According to ML-r2SCAN+U+rVV10, Mn1 O3 Te1 (001) in Pnma has a valence band maximum below the vacuum level of 5.35 eV.
At the ML-r2SCAN+rVV10 with HSE06 band edges level, the Nb3Ge(110)/Lu2WO6(001) interface (remark: this method failed a lab check) shows a Φ_Bn of 0.66 eV.
At the ML-r2SCAN+U level, Al1 B1 Mn1 O5 in Pnma shows a shear elastic modulus of 129 GPa.
At the ML-r2SCAN with HSE06 band edges level, the interface between YSb and H-terminated diamond(001) (remark: this method failed a lab check) shows a Φ_Bn of 3.94 eV.
At the ML-r2SCAN level, La4 Mg6 O1 S1 (101) in P4/mmm shows a specific surface energy of 0.84 J/m^2.
At the ML-r2SCAN+rVV10 level, PtSe2 in P-3m1 (temperature: 300) shows an isotopically pure average lattice thermal conductivity at 300 K (r2SCAN, BTE) of 43 W/m-K.
According to ML-r2SCAN+rVV10, Nb0.76B0.15Ta0.09O2.35 glass (remark: a learned potential made the glass) has a Young's modulus of 64 GPa.
At the ML-r2SCAN+rVV10, quasi-harmonic to first order level, VGe in P63/mmc shows an average linear CTE at 300 K (r2SCAN) of 9.1 ×10⁻⁶ K⁻¹.
At the ML-r2SCAN level, Mg1 Pd1 Sn1 Zn1 (331) in F-43m shows an electron work function of 4.07 eV.
According to ML-r2SCAN, the (100) surface of MgZnGe in P4/nmm has an electron work function of 4.10 eV.
According to ML-r2SCAN, Mg6Hf2N6ClF in Fm-3m has a shear elastic modulus of 109 GPa.
According to ML-r2SCAN, As2 Ca2 Ni3 P2 in I4/mmm has a formation enthalpy of -0.85 eV/atom.